# A fitted model's guesses for known or invented materials

ML-r2SCAN+U run on Ba₁₂Mn₆V₂MoO₂₇ (space group P3m1, #156), temperature: 300 K finished: c-axis lattice thermal conductivity = 1.55 W/mK
ML-r2SCAN run on Mn4In2Ag2TeSe7 (space group C2), at 300 K finished: c-axis lattice thermal conductivity = 1.22 W/mK
ML-r2SCAN run on LiTeO₂(BO₃) (space group P2₁/c, #14), temperature: 300 K finished: c-axis lattice thermal conductivity = 6.2 W/mK
ML-r2SCAN+rVV10 run on Ba₃Ca₂Cu₂Sb₄ (space group P-3m1, #164), temperature: 300 K finished: c-axis lattice thermal conductivity = 1.66 W/mK
ML-r2SCAN run on Ga₆SbIO₁₄F₂ (space group Imm2, #44), temperature: 300 K finished: c-axis lattice thermal conductivity = 4.6 W/mK
ML-r2SCAN+rVV10 run on Ca₅Se₄Te (space group Immm, #71), temperature: 300 K finished: c-axis lattice thermal conductivity = 7.2 W/mK
ML-r2SCAN+U run on Mn3Sn3MoF21 (space group R3m), at 300 K finished: c-axis lattice thermal conductivity = 0.85 W/mK
ML-r2SCAN run on La₃In₃Al₂SnO₁₄ (space group P321, #150), temperature: 300 K finished: c-axis lattice thermal conductivity = 1.27 W/mK
ML-r2SCAN run on H₈PdO₆ (space group R-3, #148), temperature: 300 K finished: c-axis lattice thermal conductivity = 6.8 W/mK
ML-r2SCAN run on CaMg₂V₂S₈ (space group I4₁/acd, #142), temperature: 300 K finished: c-axis lattice thermal conductivity = 1.38 W/mK
ML-r2SCAN+rVV10 run on PbTeS₂ (space group P1, #1), temperature: 300 K finished: c-axis lattice thermal conductivity = 0.67 W/mK
ML-r2SCAN run on Mg2ZnCd4TeS6 (space group C2/m), at 300 K finished: c-axis lattice thermal conductivity = 2.04 W/mK
ML-r2SCAN run on C₁₅H₁₀N₂O (space group P-1, #2), temperature: 300 K finished: c-axis lattice thermal conductivity = 2.44 W/mK
ML-r2SCAN+U run on CoVS3 (space group P-1), at 300 K finished: c-axis lattice thermal conductivity = 3.18 W/mK
ML-r2SCAN+U run on Co₃O₄(OH)₂ (space group Pca2₁, #29), temperature: 300 K finished: c-axis lattice thermal conductivity = 29.9 W/mK
ML-r2SCAN+U run on Mg4Ta2O9 (space group P-3c1), at 300 K finished: c-axis lattice thermal conductivity = 8.3 W/mK